Ag(111) on BeO(11−20) (wurtzite structure); ML-r²SCAN+rVV10 (remark: this method failed a lab check); work of separation 0.5 J/m²
film of Ru(0001) on TiC(001); ML-r²SCAN+rVV10 (remark: this method failed a lab check); work of separation 3.8 J/m²
film of Cu3Au(111) on KBr(110); ML-r²SCAN+rVV10 (remark: this method failed a lab check); work of separation 0.5 J/m²
Pb(001) on Zr-ended SrZrO3(010) (orthorhombic perovskite structure); ML-r²SCAN+rVV10 (remark: this method failed a lab check); work of separation 0.5 J/m²